Formula & Space group & Method & Predicted band gap E$_{g}$ [eV] \\
\hline
Ba1 Bi1 Sb1 Te1 & R3m & ML-hybrid DFT (HSE06) & 0.59 \\
Ac1 Bi1 Ge2 In2 O10 & P-1 & ML-hybrid DFT (HSE06) & 4.27 \\
Ac2 H2 Se1 Te1 & P-3m1 & ML-hybrid DFT (HSE06) & 2.78 \\
CsRb2Ag6Ir3Cl18 & R-3 & ML-hybrid DFT (HSE06) & 3.03 \\